Estimated by a model fitted to DFT

tetragonal Ba3TiS5 (001) grown on half-Heusler VFeSb (100) / surrogate r2SCAN+rVV10 / interfacial work of separation 1.26 J/m²
cubic FeCo (110) grown on rhombohedral KYS2 (10-14) / surrogate r2SCAN+rVV10 (remark: this method failed a lab check: work of separation) / interfacial work of separation 1.15 J/m²
cubic ZrRh3 (111) grown on hexagonal La (0001) / surrogate r2SCAN+rVV10 / interfacial work of separation 3.66 J/m²
β′-TaRu (111) grown on orthorhombic Sr2PdO3 (001) / surrogate r2SCAN+rVV10 (remark: this method failed a lab check: work of separation) / interfacial work of separation 2.86 J/m²
cubic YZn (110) grown on L12 NbIr3 (100) / surrogate r2SCAN+rVV10 / interfacial work of separation 4.58 J/m²
orthorhombic InPO4 (011) grown on tetragonal SrMoO4 (001) / surrogate r2SCAN+rVV10 / interfacial work of separation 1.22 J/m²
monoclinic Ni3Sn4 (100) grown on Ruddlesden-Popper Ca3Ti2O7 (100) / surrogate r2SCAN+rVV10 (remark: this method failed a lab check: work of separation) / interfacial work of separation 1.5 J/m²
rhombohedral SrZrN2 (10-14) grown on orthorhombic Li2PdO2 (011) / surrogate r2SCAN+rVV10 / interfacial work of separation 0.77 J/m²
tetragonal Nb5Si3 (110) grown on monoclinic In6S7 (001) / surrogate r2SCAN+rVV10 (remark: this method failed a lab check: work of separation) / interfacial work of separation 2.76 J/m²
F-43m GaSb(110) on P3121 GeO2(10-11) / surrogate r2SCAN+rVV10 / interfacial work of separation 0.83 J/m²
cubic Cu3Au (110) grown on monoclinic LuTaO4 (010) / surrogate r2SCAN+rVV10 (remark: this method failed a lab check: work of separation) / interfacial work of separation 0.86 J/m²
Fm-3m Pt(110) on I4/mcm Hf2Ge(101) / surrogate r2SCAN+rVV10 / interfacial work of separation 5.48 J/m²
Fm-3m Pt(100) on P-1 CaGe2O5(100) / surrogate r2SCAN+rVV10 (remark: this method failed a lab check: work of separation) / interfacial work of separation 1.23 J/m²
P4mm BaTiO3(110) on Pbcm CaNb2O4(100) / surrogate r2SCAN+rVV10 / interfacial work of separation 1.14 J/m²
trigonal IrGe4 (0001) grown on hexagonal LaZn5 (0001) / surrogate r2SCAN+rVV10 / interfacial work of separation 2.41 J/m²
Cmcm ZrSi(111) on P4/nmm Ta2Se(001) / surrogate r2SCAN+rVV10 / interfacial work of separation 0.76 J/m²
tetragonal TiAl3 (001) grown on cubic TbHg (111) / surrogate r2SCAN+rVV10 / interfacial work of separation 2.62 J/m²
Pnma PtSi(011) on P-421c Pd4S(100) / surrogate r2SCAN+rVV10 / interfacial work of separation 3.69 J/m²
orthorhombic YSi (010) grown on tetragonal Co2B (101) / surrogate r2SCAN+rVV10 / interfacial work of separation 3.25 J/m²
orthorhombic Cu2GeTe3 (101) grown on cubic ZnS (111)B / surrogate r2SCAN+rVV10 (remark: this method failed a lab check: work of separation) / interfacial work of separation 0.78 J/m²
rutile IrO2 (100) grown on L12 HfIr3 (110) / surrogate r2SCAN+rVV10 / interfacial work of separation 3.68 J/m²
fcc Pt (110) grown on monoclinic TiO (201) / surrogate r2SCAN+rVV10 / interfacial work of separation 4.27 J/m²
TiSi2 (111) (Fddd) grown on hexagonal WN (0001) / surrogate r2SCAN+rVV10 / interfacial work of separation 4.44 J/m²
P6/mmm ThIr5(11-21) on R-3m KErTe2(0001) / surrogate r2SCAN+rVV10 (remark: this method failed a lab check: work of separation) / interfacial work of separation 0.63 J/m²